Q: What does ML-r2SCAN shifted to the HSE06 gap give for POF3 (space group P212121, orthorhombic)?
A: The Δn(589 nm) is 0.024.

Q: What does ML-r2SCAN+rVV10 shifted to the HSE06 gap give for K2YUSe4 (space group P2/m, monoclinic)?
A: The Δn(589 nm) is 0.6.

Q: What does ML-r2SCAN shifted to the HSE06 gap with spin–orbit coupling give for BiSbF6 (space group P1, triclinic)?
A: The Δn(589 nm) is 0.05.

Task: estimate the ML-r2SCAN shifted to the HSE06 gap result for CsHoTeO6 (space group Cm).
Answer: Δn(589 nm) 0.06

Q: What does ML-r2SCAN shifted to the HSE06 gap give for Ca2Bi2O7 (space group Pnma)?
A: The Δn(589 nm) is 0.09.

Q: What does ML-r2SCAN+rVV10 shifted to the HSE06 gap give for Gd5InS8 (space group I-4, tetragonal)?
A: The Δn(589 nm) is 0.16.

Q: What does ML-r2SCAN+rVV10 shifted to the HSE06 gap give for KPuSe2 (space group R-3m, rhombohedral)?
A: The Δn(589 nm) is 0.5.

Task: estimate the ML-r2SCAN+rVV10 shifted to the HSE06 gap result for C20H16Br2CuN8O8 (space group P-1, triclinic).
Answer: Δn(589 nm) 0.4

Q: What does ML-r2SCAN+rVV10 shifted to the HSE06 gap give for C8HN4O2K (space group P21/c, monoclinic)?
A: The Δn(589 nm) is 1.1.

Q: What does ML-r2SCAN+rVV10 shifted to the HSE06 gap give for Rb3LaSc2S6 (space group C2/m, monoclinic)?
A: The Δn(589 nm) is 0.16.

Task: estimate the ML-r2SCAN shifted to the HSE06 gap result for KLiGeS2 (space group I-4m2, tetragonal).
Answer: Δn(589 nm) 0.4

Task: estimate the ML-r2SCAN+U shifted to the HSE06 gap result for Ca2NiFeSi4O12 (space group C2, monoclinic).
Answer: Δn(589 nm) 0.03

Task: estimate the ML-r2SCAN+rVV10 shifted to the HSE06 gap result for RbNbOBr4 (space group C2).
Answer: Δn(589 nm) 0.3

Task: estimate the ML-r2SCAN+rVV10 shifted to the HSE06 gap result for C14H8Cr2O6U (space group P-1, triclinic).
Answer: Δn(589 nm) 0.3

Task: estimate the ML-r2SCAN+U shifted to the HSE06 gap result for BaCo(PO4)2 (space group C2/m, monoclinic).
Answer: Δn(589 nm) 0.4

Q: What does ML-r2SCAN+U shifted to the HSE06 gap give for Ba3Ca9Fe4Sb8O36 (space group P-3m1, trigonal)?
A: The Δn(589 nm) is 0.024.

Q: What does ML-r2SCAN shifted to the HSE06 gap give for Zn2VO3(AsO4) (space group Cm, monoclinic)?
A: The Δn(589 nm) is 0.07.

Q: What does ML-r2SCAN shifted to the HSE06 gap with spin–orbit coupling give for Ni4H4O4Pb (space group P21/c, monoclinic)?
A: The Δn(589 nm) is 0.06.

Q: What does ML-r2SCAN shifted to the HSE06 gap give for Ge3AsP2 (space group C2/m, monoclinic)?
A: The Δn(589 nm) is 0.3.

Q: What does ML-r2SCAN shifted to the HSE06 gap give for Li4Br3F (space group Pmn21)?
A: The Δn(589 nm) is 0.012.

Task: estimate the ML-r2SCAN shifted to the HSE06 gap result for Ca2ZnWN4 (space group I-42m, tetragonal).
Answer: Δn(589 nm) 0.12

Task: estimate the ML-r2SCAN shifted to the HSE06 gap result for MgTi2CrAg2S12 (space group P-1).
Answer: Δn(589 nm) 0.7

Task: estimate the ML-r2SCAN shifted to the HSE06 gap result for Sn2MoO7 (space group P1, triclinic).
Answer: Δn(589 nm) 0.15

Task: estimate the ML-r2SCAN+rVV10 shifted to the HSE06 gap result for Be2(NO3)3F (space group C2, monoclinic).
Answer: Δn(589 nm) 0.19

Task: estimate the ML-r2SCAN+rVV10 shifted to the HSE06 gap result for CsICl4 (space group I4/mcm, tetragonal).
Answer: Δn(589 nm) 0.3

Task: estimate the ML-r2SCAN shifted to the HSE06 gap result for K2Os(GaO)(GaO2)2Br3 (space group P21/m).
Answer: Δn(589 nm) 0.07

Q: What does ML-r2SCAN+rVV10 shifted to the HSE06 gap give for RbTl2LaCl6 (space group R3, rhombohedral)?
A: The Δn(589 nm) is 0.023.

Task: estimate the ML-r2SCAN shifted to the HSE06 gap result for RbLi(NO3)2 (space group Pc, monoclinic).
Answer: Δn(589 nm) 0.13

Task: estimate the ML-r2SCAN+U shifted to the HSE06 gap result for InCrPtF6 (space group P312, trigonal).
Answer: Δn(589 nm) 0.07

Q: What does ML-r2SCAN shifted to the HSE06 gap give for CaYb6F12 (space group P1, triclinic)?
A: The Δn(589 nm) is 0.10.

Q: What does ML-r2SCAN shifted to the HSE06 gap give for MgBe2Zn2Cd3Te8 (space group P-1, triclinic)?
A: The Δn(589 nm) is 0.04.

Q: What does ML-r2SCAN+rVV10 shifted to the HSE06 gap give for CsAgMgS2 (space group Cmme, orthorhombic)?
A: The Δn(589 nm) is 0.06.